Approximate values: calculated results with some random noise added.

Evaluating the energy barrier for three-dimensional migration for Au migration by the interstitial mechanism in ZnSe (F-43m, zinc-blende, charge +1) with approximate DFT (r2SCAN) gives about 0.1 eV.
If you need the ΔΦBn for In for Si in plane 3 (site 3, with 4 Si as neighbours) at a contact of amorphous Ti0.50Si0.50 on Si, sample 7, approximate r²SCAN (VASP, relaxed) gives about 0.41 eV.
Within approximate DFT (r2SCAN), the E_seg,min for manganese in titanium at 400 K comes to about -0.18 eV.
For the energy of segregation per defect for the Si-doped W Σ3(112) GB (substitution at the open site), the approximate DFT (r2SCAN) value is about -0.81 eV.
For a defect pair of substitutional Mg on the Hf site and substitutional La on the Hf site in ordered Hf0.5Zr0.5O2 (Pc, alloy with ordered site occupancy) (remark: the host may rearrange around La_Hf–Mg_Hf(+1)), the (+/0) level relative to the valence band maximum expected from approximate hybrid DFT (HSE06) is 0.59 eV.
If you need the metastable (2+/+) level relative to the valence band maximum for Si on Y's site next to interstitial O in cubic Y2O3 (Ia-3), approximate DFT (r2SCAN) gives 0.23 eV.
In the case of a trigonal Si3N4(10-10)/hexagonal WS2(0001) junction, the Ev(film) - Ev(substrate) from approximate r²SCAN+rVV10 with HSE06 band edges is about 0.04 eV.
